Surrogate-model predictions for known or invented materials (not simulated directly)

[ML-r2SCAN+rVV10 with HSE06 band edges] P63/mmc Co(10-10) on P-4m2 CdZnTe2(001) [zincblende (100)] (remark: this method failed a lab check): n-type barrier height = 0.87 eV
[ML-r2SCAN+rVV10 with HSE06 band edges] ThIr5(0001) deposited on trigonal La2O3(0001) (remark: this method failed a lab check): n-type barrier height = 2.43 eV
[ML-r2SCAN+rVV10 with HSE06 band edges] Mo2N(001) deposited on BAsO4(100) (remark: this method failed a lab check): n-type barrier height = 2.07 eV
[ML-r2SCAN+rVV10 with HSE06 band edges] CrB(010) deposited on tetragonal ZrO2(101) (remark: this method failed a lab check): n-type barrier height = 1.78 eV
[ML-r2SCAN+rVV10 with HSE06 band edges] Sb2Te(0001) deposited on Ba4Ta2O9(0001) (remark: this method failed a lab check): n-type barrier height = 4.72 eV
[ML-r2SCAN+rVV10 with HSE06 band edges] P-62m TaN(10-10) on Pnma BaCu2Se2(001) (remark: this method failed a lab check): n-type barrier height = 0.83 eV
[ML-r2SCAN+rVV10 with HSE06 band edges] Ti3O(0001) deposited on Ca2V2O7(101), coincidence cell 2 (remark: this method failed a lab check): n-type barrier height = 0.61 eV
[ML-r2SCAN+rVV10 with HSE06 band edges] RhSi(100) deposited on Sc4C3(100) (remark: this method failed a lab check): n-type barrier height = 0.80 eV
[ML-r2SCAN+rVV10 with HSE06 band edges] Im-3m W(100) on Cmc21 Si2N2O(110) (remark: this method failed a lab check): n-type barrier height = 3.39 eV
[ML-r2SCAN+rVV10 with HSE06 band edges] Ti2N(210) deposited on As2Te3(001) (remark: this method failed a lab check): n-type barrier height = 0.14 eV
[ML-r2SCAN+rVV10 with HSE06 band edges] ThN(100) deposited on WO3(001) (remark: this method failed a lab check): n-type barrier height = -0.89 eV
[ML-r2SCAN+rVV10 with HSE06 band edges] Ag2F(10-10) deposited on BaMg2Sb2(0001) (remark: this method failed a lab check): n-type barrier height = 1.02 eV
[ML-r2SCAN+rVV10 with HSE06 band edges] Pm-3m SmRh(100) on I41/amd YPO4(100) (remark: this method failed a lab check; 4f levels left out): n-type barrier height = 2.86 eV
[ML-r2SCAN+rVV10 with HSE06 band edges] Pnma Ru2Si(100) on I41/a CaMoO4(001) (remark: this method failed a lab check): n-type barrier height = 0.63 eV
[ML-r2SCAN+rVV10 with HSE06 band edges] Y3Ge5(011) deposited on BP(110), coincidence cell 2 (remark: this method failed a lab check): n-type barrier height = 1.27 eV
[ML-r2SCAN+rVV10 with HSE06 band edges] Ag3Sn(021) deposited on B6O(10-11) (remark: this method failed a lab check): n-type barrier height = 1.66 eV